Surrogate-model predictions

hexagonal Mo₂GaC(0001)/cubic TbNiSb(110) junction by ML-r2SCAN+rVV10 (remark: this method failed a lab check: work of separation) => work of separation 3.28 J/m²
Pm-3m Pd3Sn(111) on P4/mmm TiAl(001) by ML-r2SCAN+rVV10 => work of separation 4.08 J/m²
orthorhombic PbBr₂(100)/cubic BP(110) junction by ML-r2SCAN+rVV10 => work of separation 0.44 J/m²
rhombohedral Bi₂Te₃(0001)/orthorhombic Au₂O₃(100) junction by ML-r2SCAN+rVV10 => work of separation 0.69 J/m²
Al(111) on Mo2B(101) (CuAl2 structure) by ML-r2SCAN+rVV10 (remark: this method has passed no lab check, and failed one on pairs that react) => work of separation 3.81 J/m²
cubic LaRh₂(110)/rhombohedral perovskite LaCuO₃(101̄4) junction by ML-r2SCAN+rVV10 => work of separation 3.97 J/m²
trigonal TiTe₂(0001)/C49 ZrSi₂(001) junction by ML-r2SCAN+rVV10 => work of separation 0.64 J/m²
P63/mmc TiSe(10-10) on Pm-3n V3Sn(110) by ML-r2SCAN+rVV10 => work of separation 3.51 J/m²